Estimated by a model fitted to DFT

## R-3m Ti8C5(01-12)/Pa-3 ruthenium diselenide (100) junction
ML-predicted r2SCAN+rVV10 results
remark: this method failed a lab check: work of separation
work of separation: 2.35 J m⁻²

## Fm-3m thorium dioxide (110)/I41/amd BaCu2O2(001) junction
ML-predicted r2SCAN+rVV10 results
work of separation: 1.28 J m⁻²

## I4/mcm ditantalum silicide (101)/I-42d copper aluminum disulfide (101) junction
ML-predicted r2SCAN+rVV10 results
remark: this method failed a lab check: work of separation
work of separation: 2.04 J m⁻²

## Pa-3 magnesium ditelluride (110)/Cmc21 barium zinc fluoride (010) junction
ML-predicted r2SCAN+rVV10 results
work of separation: 0.4 J m⁻²

## I4/mmm Mn2Au(110) on I4/m Nb4N5(100)
ML-predicted r2SCAN+rVV10 results
work of separation: 2.2 J m⁻²

## Fm-3m Ir(110) on Pnma PrScO3(101)
ML-predicted r2SCAN+rVV10 results
remark: this method failed a lab check: work of separation
work of separation: 2.43 J m⁻²

## Im-3m Mo(110) on P-31c Ti6O(0001)
ML-predicted r2SCAN+rVV10 results
work of separation: 5.58 J m⁻²

## I4/mmm hafnium dihydride (112)/Cmc21 potassium triselenide (110) junction
ML-predicted r2SCAN+rVV10 results
remark: this method failed a lab check: work of separation
work of separation: 1.37 J m⁻²

## P63/mmc dihafnium sulfide (0001)/Fm-3m Co2MnSi(111) junction
ML-predicted r2SCAN+rVV10 results
work of separation: 4.61 J m⁻²

## P63/mmc Sr(0001) on I4/mmm Sr4As2O(101)
ML-predicted r2SCAN+rVV10 results
remark: this method failed a lab check: work of separation
work of separation: 0.66 J m⁻²

## Fd-3m PrMg2(100) on Im-3m Na(100)
ML-predicted r2SCAN+rVV10 results
work of separation: 0.89 J m⁻²

## Pm-3m HfIr3(100) on I-42d CuPN2(101)
ML-predicted r2SCAN+rVV10 results
remark: this method failed a lab check: work of separation
work of separation: 3.58 J m⁻²

## F-43m SiGe(110)/Fm-3m lanthanum nitride (100) junction
ML-predicted r2SCAN+rVV10 results
work of separation: 1.33 J m⁻²

## Pm-3m SrTl(111)/Fm-3m potassium hexachlorostannate (100) junction
ML-predicted r2SCAN+rVV10 results
remark: this method failed a lab check: work of separation
work of separation: 1.34 J m⁻²

## C2/m Nb2Se(001)/I4/mmm Sr4As2O(001) junction
ML-predicted r2SCAN+rVV10 results
remark: this method failed a lab check: work of separation
work of separation: 0.76 J m⁻²

## Pm-3m ErMg(111)/Pm-3m tetrairon nitride (100) junction
ML-predicted r2SCAN+rVV10 results
work of separation: 3.11 J m⁻²

## P63/mmc InGaO3(11-20)/P4/nmm BaZrN2(001) junction
ML-predicted r2SCAN+rVV10 results
work of separation: 2.02 J m⁻²

## P-3c1 Mg4Ta2O9(0001)/C2/m indium germanate (010) junction
ML-predicted r2SCAN+rVV10 results
work of separation: 2.09 J m⁻²

## P4132 Ta3Al2C(100)/Ibam Ba2ZnBi2(010) junction
ML-predicted r2SCAN+rVV10 results
remark: this method failed a lab check: work of separation
work of separation: 1.66 J m⁻²

## Fm-3m Cu(110) on P6/mmm LaCu2(10-10)
ML-predicted r2SCAN+rVV10 results
work of separation: 3 J m⁻²

## interface between zirconium(0001) and CuAl2-structured ditungsten boride (101)
ML-predicted r2SCAN+rVV10 results
remark: this method has passed no lab check, and failed one on pairs that react
work of separation: 5.18 J m⁻²

## Fm-3m platinum(111)/Fm-3m terbium monotelluride (100) junction
ML-predicted r2SCAN+rVV10 results
work of separation: 2.87 J m⁻²

## Pnma iridium monosilicide (011)/I4/mmm bismuth oxyselenide (112) junction
ML-predicted r2SCAN+rVV10 results
remark: this method failed a lab check: work of separation
work of separation: 2.04 J m⁻²

## Zr(0001) on CaO(110) (rock salt structure)
ML-predicted r2SCAN+rVV10 results
remark: this method failed a lab check: a work of adhesion's change between two substrates
work of separation: 2.18 J m⁻²

## Fm-3m lead(100)/P-4m2 Si3Ge(112) [diamond structure (110)] junction
ML-predicted r2SCAN+rVV10 results
remark: this method failed a lab check: work of separation
work of separation: 1.37 J m⁻²

## interface between niobium(110) and B-type pentoxide-structured niobium pentoxide (110)
ML-predicted r2SCAN+rVV10 results
remark: this method failed a lab check: a work of adhesion's change between two substrates
work of separation: 2.57 J m⁻²

## P63/mmc C(0001) on C2/c Cu6Sn5(110)
ML-predicted r2SCAN+rVV10 results
work of separation: 0.42 J m⁻²

## Pnnm OsP2(101) on I4/m Ba2CaWO6(110)
ML-predicted r2SCAN+rVV10 results
work of separation: 1.55 J m⁻²

## P-6m2 niobium nitride (10-12)/Fd-3m dititanium carbide (100) junction
ML-predicted r2SCAN+rVV10 results
work of separation: 4.19 J m⁻²

## P63/mmc cobalt(10-10)/P63/mmc nickel arsenide (10-10) junction
ML-predicted r2SCAN+rVV10 results
work of separation: 2.61 J m⁻²

## Im-3m niobium(100)/Fm-3m rubidium hexachlorostannate (100) junction
ML-predicted r2SCAN+rVV10 results
remark: this method failed a lab check: work of separation
work of separation: 0.56 J m⁻²

## I4/mcm dihafnium silicide (101)/P63/mcm Y5Ge3(10-10) junction
ML-predicted r2SCAN+rVV10 results
work of separation: 3.03 J m⁻²